K4(OCN)Br3 (space group Pnma) by ML-r²SCAN (remark: without LO-TO splitting) -> highest phonon wavenumber at q = 0 (without LO–TO splitting) 2138 1/cm